Surrogate-model predictions

Crystal; Theory; Remark; Work of separation [J/m^2]
P42/mnm V8N(100) on F-43m CdSe(110); ML-r2SCAN+rVV10; this method failed a lab check: work of separation; 2.56
NbRh3 (111)/Rb2O (110) interface; ML-r2SCAN+rVV10; this method failed a lab check: work of separation; 1.54
Fm-3m Pt(100) on F-43m NiMnSb(100); ML-r2SCAN+rVV10; -; 4.41
CaAg (111)/tetragonal PbTiO3 (210) interface; ML-r2SCAN+rVV10; this method failed a lab check: work of separation; 1.77
Zn (0001) on a CrB-structured VB (101) substrate; ML-r2SCAN+rVV10; this method has passed no lab check, and failed one on pairs that react; 2.81
RuB2 (001)/TaAs (001) interface; ML-r2SCAN+rVV10; -; 4.61
YNi2 (111)/Dy (0001) interface; ML-r2SCAN+rVV10; -; 2.8
Ti3Se4 (10-10)/Pt2Si (112) interface; ML-r2SCAN+rVV10; -; 1.8
Cmcm Sr2Ta2O7(010) on P21/c LaTaO4(100); ML-r2SCAN+rVV10; -; 1.66
Pm-3m ThRh3(100) on Pm-3m CsBr(100); ML-r2SCAN+rVV10; this method failed a lab check: work of separation; 1.08
Hf2Te (001)/Sr3P2O8 (01-12) interface; ML-r2SCAN+rVV10; this method failed a lab check: work of separation; 1.14
HoRh (100)/Pd7Se2 (001) interface; ML-r2SCAN+rVV10; -; 3.62
NiF2 (100)/NaMgF3 (001) interface; ML-r2SCAN+rVV10; -; 1.36
Cmcm Zr3AlN(021) on P63/mmc NiSb(0001); ML-r2SCAN+rVV10; -; 4
In (110)/NaHoS2 (10-11) interface; ML-r2SCAN+rVV10; this method failed a lab check: work of separation; 0.64
Nb2C (100)/body-centered cubic W (110) interface; ML-r2SCAN+rVV10; -; 4.02
Pt2Ge (10-11)/Os (0001) interface; ML-r2SCAN+rVV10; -; 3.86
Fm-3m ScB12(110) on Pm-3m LaZn(110); ML-r2SCAN+rVV10; -; 3.58
HfS2 (0001)/BiPO4 (0001) interface; ML-r2SCAN+rVV10; -; 0.25
Ra (110)/Y4C5 (010) interface; ML-r2SCAN+rVV10; -; 1.32
Fe (110) on a rutile-structured RuO2 (110) substrate; ML-r2SCAN+rVV10; this method has passed no lab check, and failed one on pairs that react; 3.63
Fm-3m LiI(100) on P63mc AlN(10-10); ML-r2SCAN+rVV10; -; 0.76
Ni (111) on a Zr-terminated orthorhombic perovskite-structured SrZrO3 (010) substrate; ML-r2SCAN+rVV10; this method failed a lab check: a work of adhesion's change between two substrates; 1.56
MgB9N (0001)/Tl2O (0001) interface; ML-r2SCAN+rVV10; -; 0.48